At the ML-r²SCAN+rVV10 level, monoclinic V15Os5C19 (Cm, monoclinic) shows a modulus of rigidity (G) of 218 GPa. At the ML-r2SCAN level, rhombohedral KLu2Te4 (R-3m, rhombohedral) shows a heat of formation of -1.38 eV/atom. At the ML-r2SCAN level, rhombohedral K5Rb3Mg2Cd2Sn4 (R3c, rhombohedral) (evaluated at temperature T = 300 K) shows a κ_lat without phonon-isotope scattering of 0.39 W/m·K. At the ML-r²SCAN+U level, the (010) surface of AgFeO(SeO3) (Pca21) (from the bulk band edges) shows an ionization potential (IP) of 6.18 eV. At the ML-r²SCAN with HSE06's shift level, melt-quenched amorphous GeSbTeSe (atomic ratio Ge:Sb:Te:Se = 24:7:61:8) (remark: a learned potential made the glass; this method failed a lab check) shows a predicted Tauc-plot optical bandgap of 0.62 eV. At the ML-r2SCAN level, the neutral lanthanum vacancy (VLa) in orthorhombic LaCZn4 (Cmmm, orthorhombic) (La-rich regime) shows a formation energy of 3.67 eV. According to ML-r2SCAN, the trigonal BaMgMn2S6 (0001) surface (P-31m, trigonal) has a surface energy of 0.48 J m⁻². At the ML-r²SCAN+rVV10 level, the rhombohedral SrGe2 (11-20) surface (R-3m, rhombohedral) shows a work function φ of 3.46 eV. According to ML-r2SCAN, Sr6Zn5In (Cmmm) has a predicted band gap Eg of 0.00 eV. At the ML-r²SCAN+rVV10 with HSE06 band edges level, F-43m BN(110) on F-43m InSb(111)A shows a valence-band offset (BN minus InSb) of -3.36 eV. According to ML-r²SCAN+rVV10, Ca2CdSb2 (Pnma) has a predicted band gap Eg of 0.56 eV. At the ML-HSE06 level, carbon substituting for antimony (CSb) in monoclinic Zn4GaGe4Sb3As6 (C2, monoclinic) (remark: further charges may be stable) shows an acceptor ionization energy (-/0) of 0.02 eV. According to ML-HSE06 + spin-orbit coupling, the In0.75Al0.1875Ga0.0625As/AlxGa1−xSb (x = 0.125) heterojunction, pseudomorphic on GaAs(110) (remark: this method failed a lab check) has a valence-band offset (In0.75Al0.1875Ga0.0625As minus Al0.125Ga0.875Sb) of -0.89 eV. At the ML-r2SCAN level, tetragonal Mo3Ru12W (P-4m2, tetragonal) shows a modulus of rigidity (G) of 174 GPa. At the ML model of a dielectric-dependent hybrid + spin-orbit coupling level, the BiScxIn1−xO3 (x = 0.5)/NaNbxSb1−xO3 (x = 0.75) heterojunction, pseudomorphic on SrTiO3(001) (remark: this method failed a lab check) shows a conduction-band offset (NaNb0.75Sb0.25O3 minus BiSc0.5In0.5O3) of -0.98 eV. At the ML-r2SCAN level, the neutral manganese vacancy (VMn) in tetragonal Bi2MnO4 (P4/ncc, tetragonal) (Mn-rich regime) shows a formation energy of 3.64 eV. At the ML-r²SCAN with HSE06 band edges level, sulfur substituting for arsenic (SAs) in monoclinic AgSnO(AsO4) (C2/c, monoclinic) (remark: further charges may be stable) shows a (0/+) charge transition level above the VBM of 2.26 eV. According to ML-r²SCAN with HSE06 band edges, rhodium substituting for zinc (RhZn) in rhombohedral ZnGeO3 (R3c, rhombohedral) (defect formation energy minimized over growth conditions) (remark: further charges may be stable) has a formation energy for EF in the middle of the band gap of -0.48 eV. According to ML-r2SCAN, a dilute Al solute in Hf (P63/mmc) has an enthalpy of dissolution of the solute from its elemental form of -0.63 eV. At the ML-r2SCAN level, the Ti3Au/AlN(10-10) contact shows an interfacial energy γ of 1.68 J m⁻². According to ML-G0W0 with spin-orbit coupling, tetragonal ZnGa2SnAs4 (I-4, tetragonal) has a predicted band gap Eg of 0.89 eV. At the ML-r2SCAN level, tetragonal LaNb8Co2B2N2 (I4/mmm, tetragonal) shows a bulk elastic modulus of 190 GPa. According to ML-RPBE, the triclinic YRhGaSb3 (110) surface (P1, triclinic) has an E_ads of COOH (RPBE) of -0.77 eV. At the ML-r²SCAN+rVV10 level, monoclinic Rb5AuI4 (C2/m, monoclinic) shows an electron effective mass m* of 0.84 m_0. According to ML-RPBE, the trigonal OsCu2 (0001) surface (P3_112, trigonal) has an E_ads(N) from RPBE of 0.90 eV. At the ML-r2SCAN level, the cubic TmHO (221) surface (F-43m, cubic) (remark: 4f levels left out) shows an ionization potential (IP) of 5.40 eV. According to ML-HSE06, monoclinic YGaB6C6 (Cm, monoclinic) has a predicted band gap Eg of 0.92 eV. According to ML-r²SCAN+rVV10 with HSE06 band edges, a Sc2O3(110)/orthorhombic ThO2(110) stack has a valence-band offset (Sc2O3 minus ThO2) of 0.01 eV. According to ML-RPBE, the orthorhombic TbRhGa (101) surface (Pnma, orthorhombic) has an E_ads(C) from RPBE of 2.43 eV. At the ML-r2SCAN level, melt-quenched amorphous Si–Ta–O–N (24.2 at.% Si, 9 at.% Ta, 58.8 at.% O and 8 at.% N) (remark: a learned potential made the glass) shows a static dielectric constant of 6.72. According to ML-r²SCAN, averaged at 300 K, over all directions, cubic Mg23ZnSn2O26 (Im-3m, cubic) has a ⟨mh*⟩ of 1.95 m_0. At the ML-r2SCAN level, the ErGa2/InP(100) contact shows an interfacial energy γ of -0.07 J m⁻².